These calculated values have been blurred a little, so none is exact

compound & space group & case & functional & remark & result \\
\hline
β-Ga$_2$O$_3$ & - & C–H defect pair (C$_{O}$–H$_{i}$) & approximate HSE06 hybrid DFT & - & pairing energy for Fermi energy at the conduction band edge (positive means attraction) 2.1 eV \\
monoclinic HfO$_2$ & - & Ta–N defect pair (Ta$_{Hf}$–N$_{i}$) & approximate HSE06 hybrid DFT & Ta_Hf–N_i can rearrange into a lower defect; N_i can rearrange into a lower defect & pairing energy for Ta$_{Hf}^{+1}$ + N$_{i}^{-1}$ -> (Ta$_{Hf}$-N$_{i}$)$^{0}$ (positive means attraction) 0.01 eV \\
CuAu-I ordered GaInAs$_2$ & P-4m2 & S–Si defect pair (SAs–SiIn), an ordered alloy & approximate HSE06 hybrid DFT & - & pairing energy for S$_{As}^{+1}$ + Si$_{In}^{+1}$ -> (S$_{As}$-Si$_{In}$)$^{+2}$ (positive means attraction) -0.7 eV \\
m-ZrO$_2$ & - & Cl–F defect pair (Cl$_{O}$–F$_{i}$) & approximate HSE06 hybrid DFT & the host may rearrange around F_i(0); F_i can rearrange into a lower defect & pairing energy for neutral defects (positive means attraction) 4.7 eV \\
GaN & - & vacancy–F defect pair (V$_{Ga}$–F$_{i}$) & approximate HSE06 hybrid DFT & v_Ga–F_i(0) can rearrange into a lower defect; v_Ga–F_i can rearrange into a lower defect; F_i can rearrange into a lower defect & pairing energy for neutral defects (positive means attraction) 3.48 eV \\
α-Al$_2$O$_3$ & - & C–vacancy defect pair (CAl–VAl) & approximate HSE06 hybrid DFT & the host may rearrange around C_Al–v_Al(-7); C_Al–v_Al(-7) may not be converged; the host may rearrange around C_Al(-3); v_Al can rearrange into a lower defect & pairing energy for C$_{Al}^{-3}$ + V$_{Al}^{-3}$ + e⁻ -> (C$_{Al}$-V$_{Al}$)$^{-7}$ (positive means attraction) -1.6 eV \\
AlN & - & Y–vacancy defect pair (YAl–VN) & approximate HSE06 hybrid DFT & - & pairing energy for Y$_{Al}^{0}$ + V$_{N}^{0}$ -> (Y$_{Al}$-V$_{N}$)$^{0}$ (positive means attraction) 1.27 eV \\
Si & - & N–O defect pair (N$_{Si}$–O$_{i}$) & approximate HSE06 hybrid DFT & - & pairing energy for N$_{Si}^{+1}$ + O$_{i}^{0}$ -> (N$_{Si}$-O$_{i}$)$^{+1}$ (positive means attraction) 0.7 eV \\
rutile GeO$_2$ & - & Ga–N defect pair (GaGe–NO) & approximate HSE06 hybrid DFT & Ga_Ge–N_O(+4) may not be converged; N_O(+5) can rearrange into a lower defect; N_O(+5) may not be converged; the host may rearrange around N_O(+5) & pairing energy for Fermi energy at the valence band edge (positive means attraction) 3.13 eV \\
bixbyite In2O3 & Ia-3 & Mg on In's site next to Sn on In's site & approximate HSE06 hybrid DFT & the host may rearrange around Mg_In(+1) & pairing energy for Fermi level at the host's own trapped hole's level (positive means attraction) 0.19 eV \\
β-Si$_3$N$_4$ & P6$_3$/m & Hf–Hf defect pair (HfSi–HfSi) & approximate HSE06 hybrid DFT & some electrons of Hf_Si–Hf_Si(-3) may be the host's own; some electrons of Hf_Si(-2) may be the host's own & pairing energy for Hf$_{Si}^{-2}$ + Hf$_{Si}^{-1}$ -> (Hf$_{Si}$-Hf$_{Si}$)$^{-3}$ (positive means attraction) -0.14 eV \\
ZnGaInO$_4$ & P2/m & Mg–O defect pair (Mg$_{Zn}$–O$_{i}$), an ordered alloy & approximate HSE06 hybrid DFT & - & pairing energy for Mg$_{Zn}^{0}$ + O$_{i}^{-2}$ -> (Mg$_{Zn}$-O$_{i}$)$^{-2}$ (positive means attraction) 0.48 eV \\